formula  symmetry  method  interband ε$_{2}$ at 1.25 eV
rhombohedral Hf$_{4}$Sc$_{8}$TaZnAg$_{2}$  #160  ML-r2SCAN  32.6
tetragonal Mg$_{2}$RuNi$_{9}$  #123  ML-r2SCAN  46.8
tetragonal La$_{2}$PdFe$_{3}$In$_{4}$  #87  ML-r2SCAN  28.1
orthorhombic SrIrAg$_{11}$  #63  ML-r2SCAN  28.7
Cu10SnGeSbN  Amm2  ML-r2SCAN  29.0
Y4BTe2S  P2/m  ML-r2SCAN+rVV10  7.9
LaPd6Zn5  Cmmm  ML-r2SCAN  27.0
tetragonal Sc$_{2}$MnCo  #123  ML-r2SCAN  16.6
MgPd5B2  Immm  ML-r2SCAN  28.6
orthorhombic Sc$_{2}$NiPt$_{2}$Zn  #72  ML-r2SCAN  35.4
orthorhombic AcY$_{5}$Ru$_{6}$  #65  ML-r2SCAN  12.9
orthorhombic Tm$_{4}$Al$_{4}$IrPd$_{3}$  #62  ML-r2SCAN  27.7
cubic ScNiCu$_{4}$  #216  ML-r2SCAN  28.0
Co2MnZn  Fm-3m  ML-r2SCAN  27.0
Y4NiSnSb  Cmcm  ML-r2SCAN  20.0
cubic Ca$_{8}$Si$_{2}$Au$_{3}$  #216  ML-r2SCAN  17.2